Estimates for ideal, clean interfaces

1. NbGe2(0001)/ZnTe(100) interface: estimated r²SCAN+rVV10 (remark: this method failed a lab check: work of separation) work of separation 1.21 J/m²
2. TmTl(110)/GeSe(001) interface: estimated r²SCAN+rVV10 (remark: this method failed a lab check: work of separation) work of separation 1.53 J/m²
3. Cu3Ge(001)/Co2MnGe(111) interface: estimated r²SCAN+rVV10 work of separation 3.53 J/m²
4. I4/m Nb21S8(100) on Fm-3m Rh(110): estimated r²SCAN+rVV10 work of separation 4.42 J/m²